Surrogate-model predictions

the AgAlSe<sub>2</sub>(101)/NaBr(110) interface was studied in ML-r2SCAN+rVV10, where its work of separation equals 0.4 J/m². Fd-3m LuIr2(111) on P-3m1 CaMg2Bi2(0001) was studied in ML-r2SCAN+rVV10 (remark: this method failed a lab check: work of separation), where its work of separation equals 2.3 J/m².